Estimates, from a fitted model

# ML-estimated thermal conductivity κ [W/m·K]; ML-estimated modulus of compression [GPa]; ML-estimated formation enthalpy per atom [eV/atom]; ML-estimated temperature of fusion [kelvin]; ML-estimated Debye θ [K]
CuO₉S₃Sr₂, 1.86 47.8 -2.02 1025 344
CeP₁₂V₄, 6.0 128 -0.70 1598 565
Gd0.9Bi0.1FeSe3, 1.21 56 -1.15 1381 217
Ti₀.₈Mg₀.₂N, 27.2 262 -1.73 2756 893
Co₂O₅Sb₂, 2.74 61 -1.40 1262 294
Er2Fe4Ge2O13, 3.94 164 -2.35 1669 492
Hg₀.₈₉Cd₀.₁₁Te, 0.90 43.5 -0.20 907 138
Ga₂Ge₂O₇, 7.9 116 -2.07 1584 490
Se₃Sr, 1.16 37.0 -1.15 1073 215
AgBS2, 1.51 79 -0.36 1023 275
Gd3NiIn0.95Ga0.05S7, 1.20 67 -1.68 1615 273
Ti5SnSb2, 4.42 109 -0.59 1826 284
CuTiGeS2.8Se1.2, 1.14 53 -0.80 1102 288
Mo₂O₈RbSc, 2.48 26.5 -2.48 1421 273
K₃NdSe₃, 1.30 24.4 -1.68 1233 187
Cd₀.₈₃Mg₀.₁₇Te, 1.87 40.3 -0.59 1242 159
O₃PbZn (Pnma), 3.41 161 -1.25 1313 342
CsGdSe₈Te₂ (C2/c), 0.60 21.5 -0.66 872 151
GaO, 20.1 95 -1.99 1619 375
O₅SiYb₂, 3.97 133 -3.60 2300 424
AsNiTi, 5.3 151 -0.79 1690 385
TmPdSb, 3.04 100 -1.19 1775 269
BaCe₃GaS₇, 0.88 61 -2.17 1834 275
BiCsOSe, 0.60 26.1 -1.13 963 134